Machine-learning estimates, not calculations

| Crystal | Method | Remark | Result |
|---|---|---|---|
| fcc Cu (100) grown on monoclinic InNbO4 (110) | estimated r²SCAN+rVV10 | this method failed a lab check: work of separation | work of interfacial separation 1.41 J/m² |
| CuPd (110) deposited on Bi2O3 (−101) | estimated r²SCAN+rVV10 | this method failed a lab check: a work of adhesion's change between two substrates | work of separation (WoS) 1.08 J/m² |
| I4/m Ga2Te5(100) on R-3m Sr2NI(0001) | estimated r²SCAN+rVV10 | - | work of interfacial separation 0.52 J/m² |
| Pm-3m ScPt3(100) on P4/nmm SrTiN2(001) | estimated r²SCAN+rVV10 | this method failed a lab check: work of separation | work of interfacial separation 2.13 J/m² |